Machine-learning estimates, not calculations

Calculations on Pt3Sn(111) on ThO2(110) (fluorite structure) with ML-predicted r2SCAN+rVV10 (remark: this method failed a lab check: a work of adhesion's change between two substrates) yield an ideal work of separation (W_sep) of 1.1 J/m². Calculations on LuIr2(110)/Hf2Te(001) with ML-predicted r2SCAN+rVV10 yield a separation work of 2.7 J/m². With ML-predicted r2SCAN+rVV10, we obtain for titanium digermanide (010)/iridium oxide (100) a separation work of 3.8 J/m². Calculations on indium monoselenide (0001) [P63/mmc]/SrMg2Sb2(0001) with ML-predicted r2SCAN+rVV10 yield a separation work of 0.3 J/m². With ML-predicted r2SCAN+rVV10, we obtain for sodium(110)/cesium lead fluoride (110) (remark: this method failed a lab check: work of separation) a separation work of 0.4 J/m². Calculations on Mo3B2(100)/HgIn(01-12) with ML-predicted r2SCAN+rVV10 yield a separation work of 2.5 J/m². With ML-predicted r2SCAN+rVV10, we obtain for cobalt disulfide (100)/zinc monoantimonide (100) (remark: this method failed a lab check: work of separation) a separation work of 0.7 J/m². Calculations on copper niobium sulfide (110)/copper gallium diselenide (110) with ML-predicted r2SCAN+rVV10 yield a separation work of 0.7 J/m².